Estimates from a network trained on simulations for known or invented materials (not simulated directly).

ML-r²SCAN+rVV10 with HSE06 band edges predicts that BaO(100) on top of InAs(100) has a valence offset (film less substrate) of -1.8 eV.
ML-r²SCAN+rVV10 with HSE06 band edges predicts that Rb2TeCl6(110) on top of ZnPdO3(110) [Cmcm] has a valence offset (film less substrate) of -0.2 eV.
ML-r²SCAN+rVV10 with HSE06 band edges gives Bi4Ge3O12(100) on top of InP(110) a valence offset (film less substrate) of -1.8 eV.
ML-r²SCAN+rVV10 with HSE06 band edges predicts that P63mc MgTe(10-10) on F-43m InSb(111)A has a valence offset (film less substrate) of -1.4 eV.
ML-r²SCAN+rVV10 with HSE06 band edges predicts that B(11-20) on top of CdP2(100) has a valence offset (film less substrate) of 1.1 eV.
ML-r²SCAN+rVV10 with HSE06 band edges gives InGaN2(010) [wurtzite (10-10)] on top of AlP(110) a valence offset (film less substrate) of -0.5 eV.
ML-r²SCAN+rVV10 with HSE06 band edges gives P-31m CdAs2O6(10-10) on P-6c2 BaTiSi3O9(0001) a valence offset (film less substrate) of -1.3 eV.
ML-r²SCAN+rVV10 with HSE06 band edges gives R-3m KYS2(10-14) on I4122 CdAs2(110) a valence offset (film less substrate) of -1.5 eV.